According to ML-r²SCAN with HSE06 band edges, V on Hf's site in Cu2HfTe2Se [C2/m] (remark: further charges may be stable) has a transition level above valence band (0/-1) of 0.29 eV. At the ML-HSE06 level, the H_i defect in AlF3 [R-3c, no. 167] (remark: further charges may be stable) shows a transition level above valence band (0/-1) of 7.62 eV. According to ML-r²SCAN with HSE06 band edges, a native vanadium interstitial in VCr3Fe4Se8O32 [P-1, no. 2] (remark: further charges may be stable) has a transition level above valence band (0/-1) of 2.68 eV. At the ML-HSE06 level, the Au_B defect in CaSi(BO3)2 [R-3, no. 148] (remark: further charges may be stable) shows a transition level above valence band (0/-1) of 4.23 eV. According to ML-r²SCAN with HSE06 band edges, Si vacancy in ZnSiN2 [I-42d] (remark: further charges may be stable) has a transition level above valence band (0/-1) of 2.40 eV. According to ML-HSE06, W on Ta's site in Sr2TaN3 [C2/c] (remark: further charges may be stable) has a transition level above valence band (0/-1) of 3.16 eV. At the ML-r²SCAN with HSE06 band edges level, the C_O defect in Y2O3 [Pnma, no. 62] (remark: further charges may be stable) shows a transition level above valence band (0/-1) of 3.17 eV. At the ML-r²SCAN+rVV10 with HSE06 band edges level, the N_Se defect in TeSe5 [C2, no. 5] (remark: further charges may be stable) shows a transition level above valence band (0/-1) of 0.49 eV. At the ML-HSE06 level, Ag vacancy in AgIn2SbS2 [I-4m2] (remark: further charges may be stable) shows a transition level above valence band (0/-1) of 0.05 eV. At the ML-HSE06 level, the Sc_Li defect in Li8TiO6 [P6_3cm, no. 185] (remark: further charges may be stable) shows a transition level above valence band (0/-1) of 5.47 eV. At the ML-HSE06 level, Ho on Zr's site in Zr3GeO8 [I-42m] (remark: further charges may be stable; 4f levels left out) shows a transition level above valence band (0/-1) of 0.56 eV. According to ML-r²SCAN+rVV10 with HSE06 band edges, the V_Si defect in Si4O9 [Pbcn, no. 60] (remark: further charges may be stable) has a transition level above valence band (0/-1) of 2.62 eV. According to ML-HSE06, the Cu_As defect in BAs [F-43m, no. 216] (remark: further charges may be stable) has a transition level above valence band (0/-1) of 0.54 eV. At the ML-r²SCAN+rVV10 with HSE06 band edges level, the V_Se defect in Zr2Zn6Se8S3 [P-1, no. 2] (remark: further charges may be stable) shows a transition level above valence band (0/-1) of 1.45 eV. At the ML-r²SCAN with HSE06 band edges level, the N_Se defect in YCuSeS [P2_1/c, no. 14] (remark: further charges may be stable) shows a transition level above valence band (0/-1) of 0.03 eV. At the ML-r²SCAN with HSE06 band edges level, Ni on Ag's site in Tm3Sc3Ag6Sb8 [Pc] (remark: further charges may be stable; 4f levels left out) shows a transition level above valence band (0/-1) of 0.16 eV. At the ML-r²SCAN with HSE06 band edges level, vanadium on the Si site in SiP2O7 [P6_3/m, no. 176] (remark: further charges may be stable) shows a transition level above valence band (0/-1) of 4.05 eV. At the ML-r²SCAN+rVV10 with HSE06 band edges level, the Mg_Ga defect in luzonite-type In0.25Ga0.75As (remark: further charges may be stable) shows a transition level above valence band (0/-1) of 0.02 eV. According to ML-HSE06, the V_Se defect in KInSe2 [C2/c, no. 15] (remark: further charges may be stable) has a transition level above valence band (0/-1) of 2.46 eV. According to ML-DD-RSH-CAM, the F_S defect in As2S3 [P2_1/c, no. 14] (remark: further charges may be stable) has a transition level above valence band (0/-1) of 2.24 eV. At the ML-HSE06 level, the C_O defect in AgBi3O2(PO4)2 [P1, no. 1] (remark: further charges may be stable) shows a transition level above valence band (0/-1) of 1.50 eV. According to ML-HSE06, the Sc_Si defect in Li2MgSi [P-43m, no. 215] (remark: further charges may be stable) has a transition level above valence band (0/-1) of 0.20 eV. According to ML-r²SCAN with HSE06 band edges, the Sn_As defect in MgAs4 [P4_12_12, no. 92] (remark: further charges may be stable) has a transition level above valence band (0/-1) of 0.24 eV. According to ML-r²SCAN+rVV10 with HSE06 band edges, the Ni_Pt defect in Pt2SnS6 [C2/m, no. 12] (remark: further charges may be stable) has a transition level above valence band (0/-1) of 1.13 eV. At the ML-HSE06 level, P vacancy in RbCrP2S7 [C2] (remark: further charges may be stable) shows a transition level above valence band (0/-1) of 1.59 eV. At the ML-DD-RSH-CAM level, the V_O defect in GdTaO4 [P2/c, no. 13] (remark: further charges may be stable) shows a transition level above valence band (0/-1) of 5.83 eV. At the ML-HSE06 level, the Cr_Hf defect in ordered Hf0.25Zr0.75O2 [I-42m, no. 121] (remark: further charges may be stable) shows a transition level above valence band (0/-1) of 2.46 eV. At the ML-r²SCAN with HSE06 band edges level, the V_Fe defect in Li16Ca3Fe3O10 [Cc, no. 9] (remark: further charges may be stable) shows a transition level above valence band (0/-1) of 1.64 eV. At the ML-r²SCAN with HSE06 band edges level, the K_Ba defect in BaNbSbO6 [P-31c, no. 163] (remark: further charges may be stable) shows a transition level above valence band (0/-1) of 0.91 eV. According to ML-r²SCAN with HSE06 band edges, the Li_Ca defect in CaGeO3 [Pnma, no. 62] (remark: further charges may be stable) has a transition level above valence band (0/-1) of 0.96 eV. According to ML-HSE06, the W_i defect in Y2W3O12 [Pbcn, no. 60] (remark: further charges may be stable) has a transition level above valence band (0/-1) of 5.16 eV. At the ML-HSE06 level, the N_O defect in MgAl2O4 [Pnma, no. 62] (remark: further charges may be stable) shows a transition level above valence band (0/-1) of 1.85 eV.